At the ML-DFT-r2SCAN level, CrGeTe2 (space group R-3m, #166) shows a plasma energy of 2.37 eV.

According to an ML model of the study of adsorption in HSE06 (starting from r2SCAN's structures), the (100) facet of Y5Rh4 (space group Cmce, #64) has an O adsorption energy (HSE06) of -2.38 eV.